Surrogate-model predictions

Pnma IrSi(101) deposited on Fm-3m LaS(100) by estimated r²SCAN+rVV10 -> work of interfacial separation 2.23 J/m2
Pmc21 AlGaN2(010) [wurtzite (10-10)] deposited on C2/m HgCdO2(100) by estimated r²SCAN+rVV10 -> work of interfacial separation 1.04 J/m2
Pnma TiB(001) deposited on P63/mmc WB2(10-12) by estimated r²SCAN+rVV10 -> work of interfacial separation 3.95 J/m2
P6/mmm LaZn5(0001) deposited on Pnma BaCO3(001) by estimated r²SCAN+rVV10 (remark: this method failed a lab check: work of separation) -> work of interfacial separation 0.65 J/m2
Pm-3m ScRh3(111) on I4/mcm Zr2Ni(110) by estimated r²SCAN+rVV10 -> work of interfacial separation 4.8 J/m2
Pm-3m AuZn(110) deposited on Fm-3m Li2O(111) by estimated r²SCAN+rVV10 (remark: this method failed a lab check: work of separation) -> work of interfacial separation 0.8 J/m2
Fm-3m Co(111) deposited on Fm-3m Al(100) by estimated r²SCAN+rVV10 -> work of interfacial separation 3.75 J/m2
film of Zn(0001) on CoSi(001) by estimated r²SCAN+rVV10 (remark: this method has passed no lab check, and failed one on pairs that react) -> work of separation (WoS) 2.1 J/m2
Pm-3n Nb3Sn(110) deposited on C2/c Cu6Sn5(001) by estimated r²SCAN+rVV10 -> work of interfacial separation 3.68 J/m2
P21/m ZrTe3(10-1) deposited on P-3m1 Ag2F(10-10) by estimated r²SCAN+rVV10 -> work of interfacial separation 0.84 J/m2
Im-3m Cs(100) deposited on P3121 IrGe4(10-11) by estimated r²SCAN+rVV10 -> work of interfacial separation 1.25 J/m2
Pm-3m LaCd(110) deposited on Pm-3m ErMg(110) by estimated r²SCAN+rVV10 -> work of interfacial separation 2.07 J/m2
Cu(001) on LiF(001) (rock salt structure) by estimated r²SCAN+rVV10 (remark: this method failed a lab check: a work of adhesion's change between two substrates) -> work of separation (WoS) 0.37 J/m2
P-62m TaN(10-11) deposited on Pm-3m TmAu(110) by estimated r²SCAN+rVV10 -> work of interfacial separation 2.79 J/m2
P-31m PbSb2O6(10-12) deposited on P42/nmc HfO2(100) by estimated r²SCAN+rVV10 -> work of interfacial separation 2.1 J/m2
F-43m ZnTe(111)B deposited on F-43m GaSb(111)A by estimated r²SCAN+rVV10 -> work of interfacial separation 1.22 J/m2
I-4 Ni3P(110) deposited on Cmcm NiB(010) by estimated r²SCAN+rVV10 -> work of interfacial separation 3.65 J/m2
Pm-3m ScPd3(100) deposited on Pm-3m AuZn(111) by estimated r²SCAN+rVV10 -> work of interfacial separation 2.98 J/m2
Pd(001) on Li2O(111) (antifluorite structure) by estimated r²SCAN+rVV10 (remark: this method failed a lab check: a work of adhesion's change between two substrates) -> work of separation (WoS) 0.99 J/m2
Immm K2PtS2(001) deposited on Cmcm Al2TiO5(011) by estimated r²SCAN+rVV10 -> work of interfacial separation 0.6 J/m2
Cmcm Hf3AlN(001) on P63/mmc SrCuAs(11-20) by estimated r²SCAN+rVV10 (remark: this method failed a lab check: work of separation) -> work of interfacial separation 1.95 J/m2
TiAl(101) on HfSiO4(101) (zircon structure) by estimated r²SCAN+rVV10 (remark: this method failed a lab check: a work of adhesion's change between two substrates) -> work of separation (WoS) 1.76 J/m2
Pm-3m Pd3Sn(110) deposited on P63/mmc InGaO3(11-20) by estimated r²SCAN+rVV10 (remark: this method failed a lab check: work of separation) -> work of interfacial separation 1.67 J/m2
P-3m1 Sc2C(0001) deposited on Fm-3m Au(111) by estimated r²SCAN+rVV10 -> work of interfacial separation 3.43 J/m2